InAu4Ag2 (space group No. 139) by ML-DFT-r2SCAN → bulk modulus 116 GPa
Cu8Ga7RhO16 (space group P1) by ML-DFT-r2SCAN → bulk modulus 97 GPa
BaMg2V2O8 (space group P-3) by ML-DFT-r2SCAN → bulk modulus 63 GPa
CoCr2B2 (space group No. 65) by ML-DFT-r2SCAN → bulk modulus 240 GPa
TcMoPb2O9 (space group I4/mmm) by ML-DFT-r2SCAN → bulk modulus 88 GPa
ScPd2AuSi (space group P4/nmm) by ML-DFT-r2SCAN → bulk modulus 146 GPa
SrMn4Nb8ZnSi12 (space group Cmcm) by ML-DFT-r2SCAN → bulk modulus 148 GPa
Mg4Pt15Al (space group P4/mmm) by ML-DFT-r2SCAN → bulk modulus 214 GPa
AlCuEr2 (space group No. 225) by ML-DFT-r2SCAN → bulk modulus 75 GPa
Ti4CuSn2As2Pd11 (space group P63mc) by ML-DFT-r2SCAN → bulk modulus 157 GPa
NiNbSi (space group No. 62) by ML-DFT-r2SCAN → bulk modulus 220 GPa
YWSbO6 (space group P2/c) by ML-DFT-r2SCAN → bulk modulus 70 GPa
ScCuAu2S5 (space group No. 36) by ML-DFT-r2SCAN → bulk modulus 45.7 GPa
Ti3CuSe6 (space group No. 164) by ML-r²SCAN+rVV10 → bulk modulus 60 GPa
Y2Ni4AlZn3 (space group P-4m2) by ML-DFT-r2SCAN → bulk modulus 114 GPa
Co3Ga2Mg8Y3 (space group No. 225) by ML-DFT-r2SCAN → bulk modulus 60 GPa